ML-r²SCAN+rVV10 predicts that amorphous Sb34Ga14Se52 (remark: a learned potential made the glass) has an elastic modulus of 25 GPa.
ML-r²SCAN+rVV10 gives silicon-boron-nitrogen-hydrogen glass (44 at.% Si, 32 at.% B, 12 at.% N and 12 at.% H, 2.977 g/cm3) (remark: a learned potential made the glass) an elastic modulus of 236 GPa.
ML-r²SCAN+rVV10 gives Hf₀.₄₃Al₀.₃₇Y₀.₂O₁.₇₁ glass (remark: a learned potential made the glass) an elastic modulus of 142 GPa.
ML-r²SCAN+rVV10 predicts that boron zirconium oxynitride glass (Zr/(B+Zr) = 0.32, N/(N+O) = 0.23) (remark: a learned potential made the glass) has an elastic modulus of 89 GPa.
ML-r²SCAN+rVV10 predicts that amorphous Ge15S58Se27 (remark: a learned potential made the glass) has an elastic modulus of 11 GPa.
ML-r²SCAN+rVV10 predicts that Hf₀.₈₃Si₀.₁Ta₀.₀₇O₂.₀₄ glass (remark: a learned potential made the glass) has an elastic modulus of 138 GPa.
ML-r²SCAN+rVV10 gives Al₀.₄₁Y₀.₃₄Si₀.₂₅O₁.₆₃ glass (remark: a learned potential made the glass) an elastic modulus of 109 GPa.
ML-r²SCAN+rVV10 gives amorphous In62Zn21Ga10Cu7 oxide (remark: a learned potential made the glass) an elastic modulus of 105 GPa.
ML-r²SCAN+rVV10 predicts that Si₀.₅₈P₀.₂₅B₀.₁₇O₂.₀₄ glass (remark: a learned potential made the glass) has an elastic modulus of 54 GPa.
ML-r²SCAN+rVV10 predicts that amorphous Si71P16Y13 oxynitride with 24% N (remark: a learned potential made the glass) has an elastic modulus of 98 GPa.
ML-r²SCAN+rVV10 gives Ge₀.₅₅Sb₀.₂₄Se₀.₂₁ glass (remark: a learned potential made the glass) an elastic modulus of 46 GPa.
ML-r²SCAN+rVV10 gives B₀.₆₃Al₀.₁₇Ge₀.₁₁P₀.₀₉O₁.₆₅ glass (remark: a learned potential made the glass) an elastic modulus of 40 GPa.
ML-r²SCAN+rVV10 gives amorphous Al33Ga27Zn23In17 oxide (remark: a learned potential made the glass) an elastic modulus of 112 GPa.
ML-r2SCAN meta-GGA predicts that Fe₀.₄₉B₀.₃₈C₀.₁₃ glass (remark: a learned potential made the glass; the modulus is about 15% above a fully relaxed glass's) has an elastic modulus of 230 GPa.
ML-r²SCAN+rVV10 predicts that amorphous Ge31As20Te49 (remark: a learned potential made the glass) has an elastic modulus of 24 GPa.
ML-r²SCAN+rVV10 predicts that amorphous Ge9Te51Se40 (remark: a learned potential made the glass) has an elastic modulus of 17 GPa.
ML-r²SCAN+rVV10 gives amorphous C53Ba30Hf17 oxynitride with 26% N (remark: a learned potential made the glass) an elastic modulus of 54 GPa.
ML-r²SCAN+rVV10 gives Ti₀.₅₄La₀.₂₅W₀.₂₁O₂.₀₈ glass (remark: a learned potential made the glass) an elastic modulus of 85 GPa.
ML-r²SCAN+rVV10 gives Y₀.₅₁H₀.₄₉ glass (2.569 g/cm3) (remark: a learned potential made the glass) an elastic modulus of 89 GPa.
ML-r²SCAN+rVV10 predicts that amorphous In64Mg30Ga6 oxide (remark: a learned potential made the glass) has an elastic modulus of 114 GPa.
ML-r²SCAN+rVV10 gives boron-carbon-nitrogen-hydrogen glass (20 at.% B, 59 at.% C, 4 at.% N and 17 at.% H, 2.111 g/cm3) (remark: a learned potential made the glass) an elastic modulus of 211 GPa.
ML-r²SCAN+rVV10 predicts that lanthanum silicon oxynitride glass (Si/(La+Si) = 0.39, N/(N+O) = 0.2) (remark: a learned potential made the glass) has an elastic modulus of 85 GPa.
ML-r²SCAN+rVV10 gives amorphous Ti44Hf36Ir14Nb6 oxide (remark: a learned potential made the glass) an elastic modulus of 123 GPa.
ML-r²SCAN+rVV10 predicts that amorphous Fe60Si21Nb19 oxide (remark: a learned potential made the glass) has an elastic modulus of 79 GPa.
ML-r²SCAN+rVV10 gives tantalum oxynitride glass (N/(N+O) = 0.08) (remark: a learned potential made the glass) an elastic modulus of 102 GPa.
ML-r²SCAN+rVV10 predicts that hafnium magnesium yttrium oxynitride glass (Mg/(Hf+Mg+Y) = 0.17, Y/(Hf+Mg+Y) = 0.1, N/(N+O) = 0.47) (remark: a learned potential made the glass) has an elastic modulus of 150 GPa.
ML-r2SCAN meta-GGA predicts that Fe₀.₄₄Ni₀.₄₂P₀.₁₁C₀.₀₃ glass (remark: a learned potential made the glass; the modulus is about 15% above a fully relaxed glass's) has an elastic modulus of 132 GPa.
ML-r²SCAN+rVV10 predicts that Te₀.₃₉S₀.₃₂As₀.₁₅Sn₀.₁₄ glass (remark: a learned potential made the glass) has an elastic modulus of 20 GPa.
ML-r²SCAN+rVV10 predicts that silicon magnesium oxynitride glass (Mg/(Si+Mg) = 0.11, N/(N+O) = 0.43) (remark: a learned potential made the glass) has an elastic modulus of 145 GPa.
ML-r²SCAN+rVV10 predicts that Se₀.₅₅Ag₀.₄₅ glass (remark: a learned potential made the glass) has an elastic modulus of 34 GPa.
ML-r²SCAN+rVV10 predicts that Ge₀.₄₆W₀.₂₉Hf₀.₂₅O₂.₂₉ glass (remark: a learned potential made the glass) has an elastic modulus of 50 GPa.
ML-r²SCAN+rVV10 predicts that Si₀.₃₉B₀.₂₃Al₀.₁₉Ge₀.₁₉O₁.₇₉ glass (remark: a learned potential made the glass) has an elastic modulus of 55 GPa.